## Cu5Rh6Ga (Immm)
ML-r2SCAN results
worst-axis ρ_0λ: 10.7 ×10⁻¹⁶ Ω m²

## Ca9Ti2Sb2Ir11 (Imm2, orthorhombic)
ML-r2SCAN results
worst-axis ρ_0λ: 61 ×10⁻¹⁶ Ω m²

## nickel platinum silicide (NiPt6Si2) (C2/m, monoclinic)
ML-r2SCAN results
worst-axis ρ_0λ: 16.1 ×10⁻¹⁶ Ω m²

## Y5Ir2Si (I4/mcm)
ML-r2SCAN results
worst-axis ρ_0λ: 26.6 ×10⁻¹⁶ Ω m²